Surrogate-model predictions

β-Ga2O3 (C2/m), C_i defect as a nearest neighbour of a single Fe interstitial by ML-predicted HSE06 (remark: shallow levels aren't counted) -> location of ε(+3/+2) above the valence band edge 1.67 eV
monoclinic HfO2 (P21/c), substitutional La on the Hf sublattice next to an extra, interstitial N atom by ML-HSE06 (remark: shallow levels aren't counted) -> transition level above valence band (+2/+1) 1.24 eV